Estimated by a model fitted to DFT

Q: What does estimated r2SCAN+rVV10 give for marcasite-type nickel diantimonide (010) grown on hexagonal aluminum nitride (11$\bar{2}$0) (remark: this method failed a lab check: work of separation)?
A: The interface separation energy is 1.12 J m⁻².

Task: estimate the estimated r2SCAN+rVV10 result for hexagonal YGa$_{2}$ (10$\bar{1}$1) grown on cubic yttrium phosphide (100).
Answer: interface separation energy 1.46 J m⁻²

Task: estimate the estimated r2SCAN+rVV10 result for cubic SrMg (100) grown on orthorhombic YGe (001).
Answer: interface separation energy 1.56 J m⁻²

Q: What does estimated r2SCAN+rVV10 give for titanium (0001) on a zirconia (111) (baddeleyite structure) substrate (remark: this method failed a lab check: a work of adhesion's change between two substrates)?
A: The work of interfacial separation per unit area is 2.8 J m⁻².

Q: What does estimated r2SCAN+rVV10 give for 6H SiC(0001)A on Pnma BaI2(001)?
A: The interface separation energy is 0.79 J m⁻².

Task: estimate the estimated r2SCAN+rVV10 result for I4/mmm In(110) on Fm-3m NaI(110) (remark: this method failed a lab check: work of separation).
Answer: interface separation energy 0.26 J m⁻²

Task: estimate the estimated r2SCAN+rVV10 result for P63/mmc Os(10-10) on Fm-3m TiC(100).
Answer: interface separation energy 3.9 J m⁻²

Task: estimate the estimated r2SCAN+rVV10 result for Pm-3m YPd3(100) on I41/amd Mg2NF(001) (remark: this method failed a lab check: work of separation).
Answer: interface separation energy 2.01 J m⁻²

Q: What does estimated r2SCAN+rVV10 give for P42/mnm IrO2(101) on I4/mcm Ir3Si(101)?
A: The interface separation energy is 3.46 J m⁻².

Task: estimate the estimated r2SCAN+rVV10 result for Pm-3m TbHg(111) on Pnma MoO3(100) (remark: this method failed a lab check: work of separation).
Answer: interface separation energy 3.67 J m⁻²

Task: estimate the estimated r2SCAN+rVV10 result for hexagonal tungsten carbide (10$\bar{1}$0) grown on rhombohedral cadmium cyanamide (01$\bar{1}$2) (remark: this method failed a lab check: work of separation).
Answer: interface separation energy 1.12 J m⁻²

Task: estimate the estimated r2SCAN+rVV10 result for fcc silver (111) grown on bcc sodium (110).
Answer: interface separation energy 1.16 J m⁻²

Task: estimate the estimated r2SCAN+rVV10 result for Pm-3m Fe4N(100) on P4/nmm CaHBr(001) (remark: this method failed a lab check: work of separation).
Answer: interface separation energy 0.43 J m⁻²

Task: estimate the estimated r2SCAN+rVV10 result for rhombohedral bismuth (0001) grown on tetragonal thulium oxyiodide (001) (remark: this method failed a lab check: work of separation).
Answer: interface separation energy 0.3 J m⁻²

Q: What does estimated r2SCAN+rVV10 give for orthorhombic Y$_{4}$C$_{5}$ (010) grown on cubic beryllium selenide (110) (remark: this method failed a lab check: work of separation)?
A: The interface separation energy is 1.63 J m⁻².

Q: What does estimated r2SCAN+rVV10 give for F-43m ZnSe(110) on Pnma SnS(100)?
A: The interface separation energy is 0.28 J m⁻².

Q: What does estimated r2SCAN+rVV10 give for Zn(0001) on Si2N2O(010) (sinoite structure) (remark: this method failed its lab check)?
A: The work of interfacial separation per unit area is 1.19 J m⁻².

Task: estimate the estimated r2SCAN+rVV10 result for cubic trimolybdenum silicide (111) grown on cubic YZn (111).
Answer: interface separation energy 3.21 J m⁻²

Task: estimate the estimated r2SCAN+rVV10 result for orthorhombic cobalt digermanide (111) grown on cubic cesium lead chloride (110) (remark: this method failed a lab check: work of separation).
Answer: interface separation energy 0.38 J m⁻²

Q: What does estimated r2SCAN+rVV10 give for I41/amd Mo2N(001) on P63/m Si3N4(11-20) (remark: this method failed a lab check: work of separation)?
A: The interface separation energy is 2.32 J m⁻².

Task: estimate the estimated r2SCAN+rVV10 result for tetragonal titanium trialuminide (112) grown on fcc actinium (100).
Answer: interface separation energy 1.95 J m⁻²

Q: What does estimated r2SCAN+rVV10 give for orthorhombic Pd$_{3}$Te$_{2}$ (021) grown on hexagonal rhenium (10$\bar{1}$0)?
A: The interface separation energy is 3.13 J m⁻².

Q: What does estimated r2SCAN+rVV10 give for tetragonal Zr$_{5}$Te$_{4}$ (110) grown on tetragonal CoPt (100)?
A: The interface separation energy is 2.51 J m⁻².

Q: What does estimated r2SCAN+rVV10 give for hexagonal ZrNi$_{3}$ (0001) grown on hexagonal Ta$_{5}$N$_{6}$ (0001)?
A: The interface separation energy is 3.58 J m⁻².

Task: estimate the estimated r2SCAN+rVV10 result for P-3m1 ZrS2(0001) on P42/mnm MgF2(110).
Answer: interface separation energy 0.24 J m⁻²

Q: What does estimated r2SCAN+rVV10 give for hexagonal cadmium (10$\bar{1}$1) grown on cubic barium zirconate (100) (remark: this method failed a lab check: work of separation)?
A: The interface separation energy is 0.74 J m⁻².

Task: estimate the estimated r2SCAN+rVV10 result for silver (111) on an alumina (01$\bar{1}$2) (corundum structure) substrate (remark: this method failed a lab check: a work of adhesion's change between two substrates).
Answer: work of interfacial separation per unit area 0.82 J m⁻²

Q: What does estimated r2SCAN+rVV10 give for B2 ErMg (100) grown on monoclinic gallium(III) selenide (010) (remark: this method failed a lab check: work of separation)?
A: The interface separation energy is 2.54 J m⁻².

Task: estimate the estimated r2SCAN+rVV10 result for cubic LaZn (110) grown on rhombohedral antimony telluride (0001) (remark: this method failed a lab check: work of separation).
Answer: interface separation energy 1.7 J m⁻²

Task: estimate the estimated r2SCAN+rVV10 result for tetragonal SmSF (001) grown on tetragonal zirconia (100).
Answer: interface separation energy 0.67 J m⁻²

Q: What does estimated r2SCAN+rVV10 give for Pm-3m TbHg(100) on R-3m Y2C(0001)?
A: The interface separation energy is 2.13 J m⁻².

Q: What does estimated r2SCAN+rVV10 give for Fm-3m Ca(110) on Ia-3 Pr2O3(110) (remark: this method failed a lab check: work of separation)?
A: The interface separation energy is 1.42 J m⁻².